Learned estimates of DFT results for materials that may not exist (not calculations).

Sr3B2N4 (space group I4/mmm), B and Sr on each other's sites, charge: 0 by ML-r2SCAN → energy to exchange two nearby atoms 6.9 eV
barium zirconium carbide Ba5Zr12C18 (space group P-31m) by ML-LDA → bulk modulus 134 GPa